Predictions of a model fitted to DFT for possibly hypothetical materials (not calculations):

C$_{10}$H$_{10}$N$_{4}$O$_{2}$S$_{2}$ [P$\bar{1}$] by ML-r2SCAN + SOC -> valence spin splitting coefficient α 0.0000 eV Å
C$_{6}$H$_{4}$LiBrO$_{3}$ [C2/c] by ML-r2SCAN + SOC -> valence spin splitting coefficient α 0.0000 eV Å